Task: estimate the ML-r2SCAN+rVV10 result for a-Si0.63Al0.2B0.17O1.815 (remark: a learned potential made the glass).
Answer: density ρ 2.2 g/cm3

Task: estimate the ML-r2SCAN+rVV10 result for a-Zn0.69Si0.22In0.09O1.265 (remark: a learned potential made the glass).
Answer: density ρ 4.9 g/cm3

Q: What does ML-r²SCAN give for Fe0.61W0.27Zr0.12 metallic glass (remark: a learned potential made the glass)?
A: The density ρ is 11.1 g/cm3.

Task: estimate the ML-r2SCAN+rVV10 result for a-SiAlZrBOxNy (Si:Al:Zr:B = 30:29:22:19, O:N = 55:45) (remark: a learned potential made the glass).
Answer: density ρ 3.5 g/cm3